Estimated by a model fitted to DFT

formula, method, remark, separation work [J m-2]
tetragonal Ti2N (110) on top of orthorhombic InS (101), ML-predicted r²SCAN+rVV10, this method failed a lab check: work of separation, 3.3
cubic TmMg (110) on top of cubic Xe (110), ML-predicted r²SCAN+rVV10, this method failed a lab check: work of separation, 0.4